Estimates, from a fitted model

# ML-estimated lattice constant c [Å]; ML-estimated volume per atom [Å³]
KZn4Bi3O (I4/mcm) 12.02, 23.9
KNb₆I₁₁ (P6₃22) 11.80, 33.6
ScS₂ (P6/mmm) 7.29, 19.78
La₃AlFeS₇ (P6₃) 6.12, 22.5
BaTb₂PdS₅ (P4/mbm) 8.37, 22.5
NaMg₃Be₃B₃O₉F₄ (R3m) 11.88, 9.83
TbSiAlO5 (P31) 7.84, 11.13
BaFe₂O₃F₂ (P31m) 7.37, 13.73